Estimates from a network trained on simulations

Within ML-DFT (r2SCAN), Sb in Cu at 700 K is found to have a free energy of segregation to grain boundaries of -0.72 eV.
Within ML-DFT (r2SCAN), O-doped Al at 400 K is found to have a free energy of segregation to grain boundaries of -0.37 eV.
W in Al at 400 K was studied in ML-DFT (r2SCAN), where its free energy of segregation to grain boundaries equals -0.37 eV.
Within ML-DFT (r2SCAN), K-doped Rh at 600 K is found to have a free energy of segregation to grain boundaries of -1.73 eV.
Rh-doped Cu at 900 K was studied in ML-DFT (r2SCAN), where its free energy of segregation to grain boundaries equals -0.13 eV.
Within ML-DFT (r2SCAN), Bi in Cu at 400 K is found to have a free energy of segregation to grain boundaries of -1.05 eV.
Ba-doped Ag at 850 K was studied in ML-DFT (r2SCAN), where its free energy of segregation to grain boundaries equals -1.30 eV.
Within ML-DFT (r2SCAN), Ti in Cu at 400 K is found to have a free energy of segregation to grain boundaries of -0.48 eV.
Within ML-DFT (r2SCAN), Ca-doped hcp-Co at 600 K is found to have a free energy of segregation to grain boundaries of -1.37 eV.
Tl in Ru at 800 K was studied in ML-DFT (r2SCAN), where its free energy of segregation to grain boundaries equals -0.95 eV.
Within ML-DFT (r2SCAN), Li in Mo at 400 K is found to have a free energy of segregation to grain boundaries of -0.60 eV.
Re in Pd at 450 K was studied in ML-DFT (r2SCAN), where its free energy of segregation to grain boundaries equals -0.19 eV.
Pd in Al at 750 K was studied in ML-DFT (r2SCAN), where its free energy of segregation to grain boundaries equals -0.37 eV.
Y-doped Pt at 650 K was studied in ML-DFT (r2SCAN), where its free energy of segregation to grain boundaries equals -0.71 eV.
Within ML-DFT (r2SCAN), Li-doped W at 900 K is found to have a free energy of segregation to grain boundaries of -0.80 eV.
Within ML-DFT (r2SCAN), Ca-doped Pt at 600 K is found to have a free energy of segregation to grain boundaries of -0.81 eV.
Na-doped Al at 800 K was studied in ML-DFT (r2SCAN), where its free energy of segregation to grain boundaries equals -0.76 eV.
Ga in Cu at 450 K was studied in ML-DFT (r2SCAN), where its free energy of segregation to grain boundaries equals -0.23 eV.
Li-doped Al at 500 K was studied in ML-DFT (r2SCAN), where its free energy of segregation to grain boundaries equals -0.22 eV.
Within ML-DFT (r2SCAN), Be in Ti at 900 K is found to have a free energy of segregation to grain boundaries of -0.38 eV.
Within ML-DFT (r2SCAN), Te-doped Ta at 900 K is found to have a free energy of segregation to grain boundaries of -0.92 eV.
Within ML-DFT (r2SCAN), N in Co at 650 K is found to have a free energy of segregation to grain boundaries of -0.62 eV.
Within ML-DFT (r2SCAN), Re-doped Cu at 450 K is found to have a free energy of segregation to grain boundaries of -0.27 eV.
S in Cu at 500 K was studied in ML-DFT (r2SCAN), where its free energy of segregation to grain boundaries equals -1.00 eV.